A fitted model's guesses for materials that may not exist

Compound  Symmetry  Theory  Ionic permittivity
BaCa6MgO8  No. 55  ML-DFT-r2SCAN  19.1